{"compound": "Ba0.5Pb0.5SnO3/Ba0.5Ca0.5ZrO3 on SrZr0.75Hf0.25O3(001)", "method": "an ML model of a dielectric-dependent hybrid + SOC", "remark": "this method failed a lab check", "valence band offset Ev(Ba0.5Pb0.5SnO3) − Ev(Ba0.5Ca0.5ZrO3) [eV]": 0.4}
{"compound": "junction between BiScO3 and AgNb0.75Sb0.25O3 on SrHf0.5Ti0.5O3(001)", "method": "an ML model of a dielectric-dependent hybrid + SOC", "remark": "this method failed a lab check", "valence band offset Ev(BiScO3) − Ev(AgNb0.75Sb0.25O3) [eV]": 0.2}
{"compound": "β-Al1.25In0.5Ga0.25O3/β-Al0.5In0.25Ga1.25O3 on β-Al0.75Ga1.25O3(−201)", "method": "an ML model of a dielectric-dependent hybrid + SOC", "remark": "this method failed a lab check", "valence band offset Ev(β-Al1.25In0.5Ga0.25O3) − Ev(β-Al0.5In0.25Ga1.25O3) [eV]": 0.0}
{"compound": "SrSn0.75Ge0.25O3/KNbO3 on Sr0.5Pb0.5Ti0.75Ge0.25O3(001)", "method": "an ML model of a dielectric-dependent hybrid + SOC", "remark": "this method failed a lab check", "valence band offset Ev(SrSn0.75Ge0.25O3) − Ev(KNbO3) [eV]": -0.4}